Machine-learning estimates, not calculations

[ML-estimated HSE06] 3C-SiC (F-43m), Be on Si's site next to interstitial F: binding energy for Be_Si⁰ + F_i¹⁺ ⇌ (Be_Si–F_i)¹⁺ (> 0 is attractive) = 2.27 eV
[estimated HSE06] c-In2O3, Be substituting for In next to Sr substituting for In (Be_In–Sr_In) (remark: shallow levels aren't counted): (1−/2−) defect level above the top of the valence band = 1.8 eV
[surrogate HSE06] β-Si3N4 (P63/m), B on Si's site next to C on N's site: binding energy for EF at the CBM (> 0 is attractive) = -0.94 eV
[surrogate HSE06] diamond-cubic Ge (Fd-3m), Mg on Ge's site next to Sn on Ge's site: binding energy for EF at the CBM (> 0 is attractive) = -0.1 eV
[ML-HSE06] monoclinic HfO2 (P2_1/c), P substituting for Hf next to Sr substituting for Hf (P_Hf–Sr_Hf) (remark: shallow levels aren't counted): (1+/1−) defect level above the top of the valence band = 1.26 eV
[ML-estimated HSE06] diamond (C), Ge on a lattice site next to the Be interstitial (Ge_C–Be_i) (remark: shallow levels aren't counted): (1+/0) defect level above the top of the valence band = 3.26 eV
[ML-predicted HSE06] Al2O3 (C2/m), Cu migration by the vacancy mechanism, θ-phase, on Al's site, paired with a vacancy of Al, charge -4: migration barrier = 2.16 eV
[estimated r2SCAN] cubic Y2O3 (Ia-3), Hf interstitial migration, bixbyite, q=+2: migration barrier = 2.11 eV
[surrogate HSE06] zinc-blende InP, Cl substituting for P next to Nb substituting for In (Cl_P–Nb_In): binding energy for Cl_P²⁺ + Nb_In⁰ ⇌ (Cl_P–Nb_In)²⁺ (> 0 is attractive) = 0.62 eV
[ML-r2SCAN] monoclinic ZnGaInO4 (P2/m), Fe interstitial migration, ordered crystalline, q=0: migration barrier = 0.49 eV
[ML-HSE06] beta-Ga2O3 (C2/m), Ga antisite on the O site next to the Be interstitial (Ga_O–Be_i): binding energy for Fermi level at the host's own trapped hole's level (> 0 is attractive) = -2.03 eV
[surrogate HSE06] monoclinic ordered Hf0.5Zr0.5O2 (Pc), Cu interstitial next to the Mn interstitial (Cu_i–Mn_i), chemically ordered alloy: binding energy for Cu_i¹⁺ + Mn_i⁰ ⇌ (Cu_i–Mn_i)¹⁺ (> 0 is attractive) = 0.44 eV
[ML-r2SCAN] AlN (P63mc), Na migration by the vacancy mechanism, wurtzite, on Al's site, paired with a vacancy of Al, charge -5: migration barrier = 2.54 eV
[ML-predicted HSE06] cubic Cu2O (Pn-3m), In substituting for Cu next to Si substituting for Cu (In_Cu–Si_Cu): binding energy for EF at the VBM (> 0 is attractive) = -0.4 eV
[ML-estimated r2SCAN] tetragonal ZrO2 (P4_2/nmc), W interstitial migration, tetragonal, q=+6: migration barrier = 3.1 eV
[surrogate HSE06] α-GaN, Te substituting for N next to a N vacancy (Te_N–V_N): binding energy for Te_N¹⁺ + V_N⁰ ⇌ (Te_N–V_N)¹⁺ (> 0 is attractive) = 1.05 eV
[ML-predicted HSE06] Si-I, Bi on a lattice site next to the Na interstitial (Bi_Si–Na_i): binding energy for EF at midgap (> 0 is attractive) = -0.34 eV
[ML-predicted HSE06] cubic ZnS, Mg substituting for Zn next to P substituting for S (Mg_Zn–P_S): binding energy for Mg_Zn⁰ + P_S⁰ ⇌ (Mg_Zn–P_S)⁰ (> 0 is attractive) = 0.17 eV
[ML-estimated HSE06] zinc-blende ZnSe (F-43m), Ge on Zn's site next to K on Zn's site (remark: shallow levels aren't counted): (1+/1−) defect level above the top of the valence band = 1.79 eV
[surrogate HSE06] 2H-MoS2 (P63/mmc), Na on Mo's site next to O on S's site (remark: shallow levels aren't counted): (0/1−) defect level below the bottom of the conduction band = 1.38 eV
[estimated r2SCAN] GaAs (F-43m), Co migration by the interstitial mechanism, zinc-blende, charge 0: migration barrier = 0.29 eV
[estimated r2SCAN] cubic Ta (Im-3m), P–vacancy pair moving on the Ta sublattice, bcc: migration barrier = 1.23 eV
[ML-estimated HSE06] cubic BN (F-43m), Nb substituting for B next to a N vacancy (Nb_B–V_N): binding energy for neutral defects (> 0 is attractive) = 5.37 eV
[surrogate HSE06] wurtzite ZnO (P6_3mc), Ga substituting for Zn next to Re substituting for Zn (Ga_Zn–Re_Zn): binding energy for Ga_Zn¹⁺ + Re_Zn²⁺ ⇌ (Ga_Zn–Re_Zn)³⁺ (> 0 is attractive) = -0.88 eV